# Properties predicted by machine learning for known or invented materials (not simulated directly)

formula; symmetry; method; E_onset (direct absorption, α = 1/μm) [eV]
SnF4 (tin(IV) fluoride); #14; ML-r²SCAN+rVV10 shifted to the HSE06 gap; 6.1